Values estimated by a neural network for real and hypothetical materials (not simulated directly):

ordered ScBa2Ge0.5Si0.5 (Amm2) | ML-r2SCAN meta-GGA | reflectance (650 nm) 43.6 %